Values estimated by a neural network for possibly hypothetical materials (not first-principles results)

With ML-r2SCAN+rVV10, we obtain for titanium monosilicide (110) with an AuSn(10-10) overlayer (remark: this method failed a lab check) a work of separation of 1.8 J/m².

Calculations on lanthanum gallate (001) with a Ca3SnO(110) overlayer with ML-r2SCAN+rVV10 (remark: this method failed a lab check) yield a work of separation of 1.3 J/m².

With ML-r2SCAN+rVV10, we obtain for tetragonal barium titanate (100) with an erbium(10-10) overlayer, lattice match 2 (remark: this method failed a lab check) a work of separation of 3.1 J/m².

Calculations on bcc tungsten(100) with a lanthanum monotelluride (100) overlayer, lattice match 2 with ML-r2SCAN+rVV10 (remark: this method failed a lab check) yield a work of separation of 2.4 J/m².

With ML-r2SCAN+rVV10, we obtain for indium vanadate (011) with a LaGa2(10-12) overlayer (remark: this method failed a lab check) a work of separation of 2.1 J/m².

With ML-r2SCAN+rVV10, we obtain for cobalt disilicide (111) with a bcc tungsten(110) overlayer (remark: this method failed a lab check) a work of separation of 4.4 J/m².

Calculations on Fm-3m Ir2P(100) on P-31m BaSb2O6(10-12) with ML-r2SCAN+rVV10 (remark: this method failed a lab check) yield a work of separation of 2.0 J/m².

With ML-r2SCAN+rVV10, we obtain for I4/mcm Ni2B(101) on Pm-3m KMgF3(100) (remark: this method failed a lab check) a work of separation of 0.8 J/m².

With ML-r2SCAN+rVV10, we obtain for titanium nickel tin (110) with an aluminum antimonide (110) overlayer (remark: this method failed a lab check) a work of separation of 2.5 J/m².

Calculations on BaCu2Se2(100) with a LiZn(100) overlayer with ML-r2SCAN+rVV10 (remark: this method failed a lab check) yield a work of separation of 1.8 J/m².

With ML-r2SCAN+rVV10, we obtain for I4/mcm Zr2Ni(211) on Pnma PbBr2(001), fit 2 (remark: this method failed a lab check) a work of separation of 1.4 J/m².

Calculations on YCuS2(001) with a V2B3(111) overlayer with ML-r2SCAN+rVV10 (remark: this method failed a lab check) yield a work of separation of 1.2 J/m².

Calculations on ruthenium ditelluride (100) with a barium sulfide (100) overlayer with ML-r2SCAN+rVV10 (remark: this method failed a lab check) yield a work of separation of 0.5 J/m².

With ML-r2SCAN+rVV10, we obtain for Pa-3 MgSe2(110) on F-43m AlSb(110) (remark: this method failed a lab check) a work of separation of 1.0 J/m².

Calculations on PtAl(100) with a titanium(10-11) overlayer with ML-r2SCAN+rVV10 (remark: this method failed a lab check) yield a work of separation of 3.8 J/m².

With ML-r2SCAN+rVV10, we obtain for calcium sulfide (100) with a scandium trialuminide (100) overlayer (remark: this method failed a lab check) a work of separation of 0.8 J/m².

Calculations on NaErS2(10-14) with a triclinic HZO(001) [baddeleyite (001)] overlayer with ML-r2SCAN+rVV10 (remark: this method failed a lab check) yield a work of separation of 1.3 J/m².

Calculations on Pnnm InS(010) on Fm-3m CoSi2(111) with ML-r2SCAN+rVV10 (remark: this method failed a lab check) yield a work of separation of 1.6 J/m².

With ML-r2SCAN+rVV10, we obtain for R-3m CuAlO2(01-12) on Cmme Pb2OClF(001), fit 2 (remark: this method failed a lab check) a work of separation of 0.7 J/m².

With ML-r2SCAN+rVV10, we obtain for rhombohedral molybdenum disulfide (0001) with an AuSn(10-11) overlayer (remark: this method failed a lab check) a work of separation of 0.5 J/m².

Calculations on lead zirconate (001) with an aluminum(100) overlayer, lattice match 2 with ML-r2SCAN+rVV10 (remark: this method failed a lab check) yield a work of separation of 1.3 J/m².

Calculations on CsAuCl3(112) with a niobium phosphide (101) overlayer with ML-r2SCAN+rVV10 (remark: this method failed a lab check) yield a work of separation of 1.9 J/m².

With ML-r2SCAN+rVV10, we obtain for I4/mmm Y2BiO2(001) on Fd-3m Si(110), fit 3 (remark: this method failed a lab check) a work of separation of 2.7 J/m².

With ML-r2SCAN+rVV10, we obtain for zirconium trisulfide (001) with a SrMg2As2(10-11) overlayer (remark: this method failed a lab check) a work of separation of 0.4 J/m².

Calculations on hexagonal cadmium sulfide (10-10) with an indium(I) bromide (110) overlayer with ML-r2SCAN+rVV10 (remark: this method failed a lab check) yield a work of separation of 0.5 J/m².

Calculations on Pm-3n Mo3Si(110) on F-43m GaSb(100), fit 4 with ML-r2SCAN+rVV10 (remark: this method failed a lab check) yield a work of separation of 3.4 J/m².

Calculations on hexagonal silicon nitride (0001) with a lanthanum oxytelluride (103) overlayer with ML-r2SCAN+rVV10 (remark: this method failed a lab check) yield a work of separation of 2.2 J/m².

Calculations on Ni3Sn4(100) with a thorium(110) overlayer with ML-r2SCAN+rVV10 (remark: this method failed a lab check) yield a work of separation of 3.2 J/m².

With ML-r2SCAN+rVV10, we obtain for hafnium silicate (100) with a BaAg5(0001) overlayer (remark: this method failed a lab check) a work of separation of 0.8 J/m².

Calculations on zinc chromite (100) with a monoclinic molybdenum dioxide (10-1) overlayer with ML-r2SCAN+rVV10 (remark: this method failed a lab check) yield a work of separation of 3.3 J/m².

With ML-r2SCAN+rVV10, we obtain for thorium monotelluride (110) with a ZrRu(110) overlayer, lattice match 3 (remark: this method failed a lab check) a work of separation of 2.6 J/m².

Calculations on Ca4P2O(001) with a potassium bromide (100) overlayer with ML-r2SCAN+rVV10 (remark: this method failed a lab check) yield a work of separation of 0.5 J/m².